Neither calculated nor measured, every value below is a machine-learned model's estimate of what the named method would find. Some random noise has been added.

With the ML-estimated HSE06 hybrid DFT functional, the binding energy E_b (neutral defects, energy cost of separating the pair) for the zinc-tantalum pair (Zn(i)–Ta(i)) in germanium works out to about 1.0 eV.
Checked the ML-estimated HSE06 hybrid DFT overall binding energy for the vacancy-centred B3ZnV cluster in elemental silicon-I (remark: all defects neutral) and got about 3.7 eV.
For In on Ge's site next to P on Si's site in zinc-blende SiGe (F-43m, an ordered alloy), we find the ML-estimated HSE06 hybrid DFT pairing energy (neutral pair from neutral constituents, isolated defects minus complex) to be about 2.1 eV.
Next is the H-Zr pair (H_i–Zr_i) in silicon-I, where ML-estimated HSE06 hybrid DFT puts the pair binding energy for neutral pair from neutral constituents (> 0 is attractive) at about 1.5 eV.
Next is the vacancy-dopant cluster Bi3GeV in diamond cubic Si (Fd-3m) (remark: all defects neutral), where ML-estimated HSE06 hybrid DFT puts the total cluster binding energy at 5.6 eV.
The ML-estimated HSE06 hybrid DFT value of the binding energy (positive if they attract) (between neutral defects) for the Zr$_\text{i}$–Na$_\text{Si}$ complex in diamond cubic Si (Fd$\bar{3}$m) is 2.8 eV.
ML-estimated HSE06 hybrid DFT binding energy (positive if they attract) (between neutral defects) for a pair made of an aluminum interstitial and substitutional zinc in diamond-cubic germanium (Fd-3m): about 2.0 eV.
Within the ML-estimated HSE06 hybrid DFT approximation, the binding energy (positive if they attract) (between neutral defects) for a substitutional Pd impurity at the Ge site next to interstitial Ag in zinc-blende SiGe (alloy with ordered site occupancy) takes the value 2.2 eV.
The ML-estimated HSE06 hybrid DFT prediction for the binding energy of the complex (positive if bound) for neutral defects of the F-Mn pair (F_Ge–Mn_i) in zinc-blende Si0.5Ge0.5 (F-43m, #216, an ordered alloy) is about 2.3 eV.
The short answer is that the ML-estimated HSE06 hybrid DFT attachment energy (one extra neutral interstitial joining a neutral cluster, positive if bound) for one cobalt atom in an interstitial position held at the As4V complex in α-Ge is 2.61 eV.
The ML-estimated HSE06 hybrid DFT value of the total association energy (energy released when the vacancy and all dopants come together, all species neutral) for the vacancy-dopant cluster B2In2V in diamond-cubic germanium (Fd-3m) is 1.6 eV.
Within the ML-estimated HSE06 hybrid DFT approximation, the binding energy of the complex (isolated defects minus complex) for neutral pair from neutral constituents for the Sr–vacancy complex (Sr<sub>Ge</sub>–Va<sub>Si</sub>) in zinc-blende Si<sub>0.5</sub>Ge<sub>0.5</sub> (an ordered alloy) takes the value 3.1 eV.
[ML-estimated HSE06 hybrid DFT] The complex binding energy for neutral defects (> 0 is attractive) for a cadmium–copper defect pair (Cd_Ge–Cu_Ge) in diamond-cubic Ge (Fd-3m, No. 227) is 0.93 eV.
Checked the ML-estimated HSE06 hybrid DFT E_bind for neutral defects (positive means attraction) for a N_Si-Bi_Ge pair in zinc blende Si0.5Ge0.5 (alloy with ordered site occupancy) and got 1.5 eV.
Note on Li$_{Ge}$–Mn$_{Ge}$ in α-germanium: binding energy of the complex for neutral defects (positive means attraction) with ML-estimated HSE06 hybrid DFT is 1.22 eV.
Property: binding energy (positive if they attract) (between neutral defects); system: interstitial B next to interstitial N in diamond-cubic Ge (Fd-3m); ML-estimated HSE06 hybrid DFT value: about 3.1 eV.
